ML-PBEsol gives a neutral vacancy on the carbon sublattice (V(C)) in monoclinic Ti5InC3 (space group C2/m) (C-rich) an E_form of 2.7 eV.
ML-r²SCAN+rVV10 predicts that the rock-salt InTe(100)/cubic ZnS(110) interface (remark: this method failed a lab check) has a work of separation (WoS) of 0.3 J/m².
ML-r²SCAN gives the interchange of one Mg atom and one Mn atom in monoclinic Mn21MgGe2 (space group Pm) (charge: 0) a ΔE for site exchange of a nearby atom pair of -0.3 eV.
ML-HSE06+SOC predicts that GaAs/GaP0.0625Sb0.9375 on GaSb(110) (remark: this method failed a lab check) has a ΔE_c (GaP0.0625Sb0.9375 relative to GaAs) of 0.9 eV.
ML-HSE06 gives trigonal PdK2C2 (space group P-3m1) an electronic part of the relative permittivity (ε_el) of 4.5.
ML-r²SCAN+rVV10 gives the tetragonal PrOCl(001)/hexagonal Nd(0001) interface (remark: this method failed a lab check) a work of separation (WoS) of 1.0 J/m².
ML-r²SCAN predicts that hexagonal Sn4Cu8Sr3 (space group P63mc) has a bulk modulus B of 69 GPa.
ML-HSE06+SOC predicts that the interface of CdS0.125Se0.5625Te0.3125 with Cd0.0625Zn0.9375Te on GaP(001) (remark: this method failed a lab check) has a ΔE_v (CdS0.125Se0.5625Te0.3125 relative to Zn0.9375Cd0.0625Te) of -0.5 eV.
ML-r²SCAN+rVV10 predicts that amorphous Al23Se29Te48 (remark: a learned potential made the glass) has a formation energy of -0.3 eV/atom.
ML-r²SCAN predicts that trigonal InZn2PSe2 (space group P3m1) (temperature: 300 K) has a lattice thermal conductivity without isotope scattering of 15 W/m·K.
an ML model of a dielectric-dependent hybrid+SOC gives PbTiO3/Ba0.5Sr0.5Hf0.25Sn0.75O3 on LaScO3(001) (remark: this method failed a lab check) a ΔE_v (PbTiO3 relative to Ba0.5Sr0.5Hf0.25Sn0.75O3) of 1.7 eV.
ML-r²SCAN gives tetragonal InAgY6 (space group I4/mmm) a shear modulus G of 29 GPa.